To the reader: each result here is what a machine-learned model estimates the named functional would give, not a calculation or measurement. Some random noise has been added.

System: Sn on Si(110) with a single Pt interstitial at the interface (remark: an idealized interface); functional: ML-estimated r2SCAN; segregation energy (dopant energy at the best interface site minus that inside the semiconductor): -2.2 eV.
The ML-estimated r2SCAN result for the segregation energy (energy change on moving the dopant from inside the semiconductor to its most stable interface site) of the Cr interstitial at the plane of contact between RhGa and Si(111) (remark: an idealized interface) is about -1.25 eV.
If you need the interfacial dopant segregation energy for the VGe2/Si(001) heterointerface hosting S substituting for Si (remark: an idealized interface), ML-estimated r2SCAN gives -2.48 eV.
For an interstitial Al atom at an interface site in the Nb/Si(110) stack (remark: an idealized interface), the interfacial segregation energy (energy at the preferred interface site, taking the semiconductor interior as zero) at the ML-estimated r2SCAN level of theory is -2.3 eV.
For the dopant segregation energy (positive if the dopant prefers the semiconductor interior to every interface site) of the O_i defect in the interfacial region of ZrSi/Ge(001) (remark: an idealized interface), ML-estimated r2SCAN yields -1.6 eV.
The ML-estimated r2SCAN data give the segregation energy per atom (most stable interface position minus a position inside the semiconductor) for one Be atom in place of a host Si atom at the interface of Tl on SiGe(110) (remark: an idealized interface) as -0.80 eV.
Question: For an extra Pd atom between lattice sites at the interface of Mo3Ga on Si(111) (remark: an idealized interface), what is the interface segregation energy (lowest-energy interface site minus semiconductor bulk site) in ML-estimated r2SCAN? Answer: -2.1 eV.
ML-estimated r2SCAN best-site segregation energy for a single Bi atom replacing Si at the interface between Cd (hcp) and Si(110) (remark: an idealized interface): -1.3 eV.
